ML estimates (not simulated directly)

[ML-r2SCAN] Co2ScSi2SrY (space group I4/mmm): log-log slope of magnetic moment versus volume = 2.12
[ML-r²SCAN+U] Mn12O17F7 (space group P1): log-log slope of magnetic moment versus volume = 0.23
[ML-r2SCAN] Ba2Co3 (space group Cmcm): log-log slope of magnetic moment versus volume = 0.38
[ML-r²SCAN+rVV10] Y4NiTe3 (space group Cmmm): log-log slope of magnetic moment versus volume = 2.53
[ML-r2SCAN] O4RuZr (space group P2/m): log-log slope of magnetic moment versus volume = 0.51
[ML-r2SCAN] Ga2Nb2Ni2Sc3Zr5 (space group Pm): log-log slope of magnetic moment versus volume = 4.15
[ML-r2SCAN] Y8CuTa2 (space group C2/m): log-log slope of magnetic moment versus volume = 3.24
[ML-r2SCAN] CaCoSn4 (space group I4/mcm): log-log slope of magnetic moment versus volume = 3.44